the potassium lithium cerium oxide K₂Li₆CeO₆ (space group #148) was studied in ML-DFT (r2SCAN), where its estimated band gap equals 2.77 eV. Within ML-r2SCAN+rVV10, NbSbO₂F₆ (space group #2) is found to have a hole mass of 15.6 m_e. the lanthanum platinum hydride LaPtH₅ (space group #15) was studied in ML-hybrid DFT (HSE06), where its estimated band gap equals 0.68 eV. Ra/Os site exchange in radium osmium oxide Ra₃OsO₇ (space group #127) (charge: 0) was studied in ML-DFT (r2SCAN), where its energy to exchange two nearby atoms equals 6.00 eV.